Estimates, from a fitted model

Columns: ML-estimated static relative permittivity; ML-estimated Debye temperature [K]; ML-estimated enthalpy of formation ΔH_f [eV atom⁻¹]
Mn₄B₆Se₁₃, 10.4 272 -0.50
Ca₂EuNbO₆ (space group I4/m), 28.8 462 -3.36
KNdNb₂O₇, 52 407 -3.08
ZnCuO₂, 12.4 386 -1.27
GdFeB₅O₁₀, 8.5 677 -2.76
CsFeSe2, 10.0 159 -0.89
AgNb(AsO₄)₂, 18.6 338 -1.66
GaPH₉C₃I₃O, 4.62 162 -0.29
K₃NdSi₂O₇, 8.8 411 -2.99
Dy₂SrAu₂O₇ (space group I4/mmm), 13.8 329 -2.31
Sr₅Ta₂.₇₉Nb₁.₂₁O₁₅, 33.7 403 -3.30
NbNdO₆Sr₂, 30.7 418 -3.34
Ba₈Y₄TiTe₂S₂₂, 14.4 252 -1.85
Ni₆As₆O₁₉, 7.7 466 -1.41
CsGdMgTeO₆, 13.2 398 -2.47
Nd₂MnNiTe₆ (space group P2₁/c), 22.9 189 -1.00
Na₀.₆Ag₁.₄MoO₄, 8.9 242 -1.50
LiZnF₃, 9.4 464 -2.86
O₃RhTm, 14.4 419 -2.52
Mg0.53Zn0.47O, 8.8 568 -2.48
Be₀.₆₃Mg₀.₃₇O, 8.7 1026 -3.13
NdYO₃, 21.9 445 -3.84
MgNaP₃O₉ (space group Pcca), 6.2 546 -2.64
H6GeO4(SO4) (space group I41/amd), 5.9 393 -1.33